Formula	Symmetry	Functional	Remark	Result
thorium tungsten oxide Th4WO10	#87	ML-r2SCAN+U	-	electron mass (in the ab plane) 5.9 m_e
Ba5Si2P6	#55	ML-r2SCAN+SOC	-	valence spin splitting coefficient α 0.0000 eV Å
I-43d Y2C3(100) on Pnma BaCl2(100)	-	ML-r2SCAN+rVV10 with HSE06 band edges	this method failed a lab check	hole barrier 5.05 eV
BaTa3TeS4	#5	ML-r2SCAN+rVV10	-	mean interband ε2 from 800 to 2500 nm 3.7